| Formula | Functional | Result |
|---|---|---|
| P63/mmc MoTe2(0001) on Pbcm CaNb2O4(010) | ML-r²SCAN+rVV10 with HSE06 band edges | ΔE_v (MoTe2 relative to CaNb2O4) -0.86 eV |
| Ia-3 In2O3(110) on P2/c ZnWO4(110), fit 2 | ML-r²SCAN+rVV10 with HSE06 band edges | ΔE_v (In2O3 relative to ZnWO4) 0.25 eV |
| LiCl(100)/RbMgAs(001) [P4/nmm] | ML-r²SCAN+rVV10 with HSE06 band edges | ΔE_v (LiCl relative to RbMgAs) -5.30 eV |
| MgO(100)/In2Si2O7(010) | ML-r²SCAN+rVV10 with HSE06 band edges | ΔE_v (MgO relative to In2Si2O7) 0.83 eV |
| Bi2TeO6(010)/CaP(10-10) | ML-r²SCAN+rVV10 with HSE06 band edges | ΔE_v (Bi2TeO6 relative to CaP) -2.32 eV |
| BaS(100)/AgTaF6(001) | ML-r²SCAN+rVV10 with HSE06 band edges | ΔE_v (BaS relative to AgTaF6) 2.88 eV |
| P-31m BaSb2O6(11-20) on F-43m ZnS(110) | ML-r²SCAN+rVV10 with HSE06 band edges | ΔE_v (BaSb2O6 relative to ZnS) -2.45 eV |
| Ag2ZnSnS4(001)/Na2PtO2(001) | ML-r²SCAN+rVV10 with HSE06 band edges | ΔE_v (Ag2ZnSnS4 relative to Na2PtO2) -0.61 eV |
| BaMg2Bi2(0001)/cubic GeTe(100) | ML-r²SCAN+rVV10 with HSE06 band edges | ΔE_v (BaMg2Bi2 relative to GeTe) 0.15 eV |
| C2/c SrAl4Te7(100) on F-43m ZnSe(100) | ML-r²SCAN+rVV10 with HSE06 band edges | ΔE_v (SrAl4Te7 relative to ZnSe) 0.23 eV |
| SrS(100)/Cu2O(110), lattice match 2 | ML-r²SCAN+rVV10 with HSE06 band edges | ΔE_v (SrS relative to Cu2O) -0.90 eV |
| I222 Ag2BaSnSe4(001) on Fm-3m RbF(100), fit 2 | ML-r²SCAN+rVV10 with HSE06 band edges | ΔE_v (Ag2BaSnSe4 relative to RbF) 3.32 eV |
| InGaN2(100) [wurtzite (11-20)]/tetragonal HfO2(001), lattice match 4 | ML-r²SCAN+rVV10 with HSE06 band edges | ΔE_v (InGaN2 relative to HfO2) 2.16 eV |
| HfO2(010) [Pbca]/AlSb(110) | ML-r²SCAN+rVV10 with HSE06 band edges | ΔE_v (HfO2 relative to AlSb) -4.26 eV |
| Pm-3m Sr3BiN(110) on Pm-3m Sr3BiN(110), fit 2 | ML-r²SCAN+rVV10 with HSE06 band edges | ΔE_v (film relative to the substrate) -0.09 eV |
| Ba3P14(10-1)/WS2(0001) | ML-r²SCAN+rVV10 with HSE06 band edges | ΔE_v (Ba3P14 relative to WS2) -0.08 eV |